Estimated by a model fitted to DFT

The beryllium–iron complex (Be_Hf–Fe_Hf) in ferroelectric orthorhombic hafnium oxide was studied in ML-HSE06, where its binding energy (positive if they attract) (Fermi level at the host's own trapped hole's level) equals 0.55 eV. The nitrogen–oxygen complex (N_C–O_Si) in 4H-silicon carbide was studied in ML-predicted HSE06 (remark: shallow levels aren't counted), where its transition level above valence band (+2/+1) equals 0.38 eV.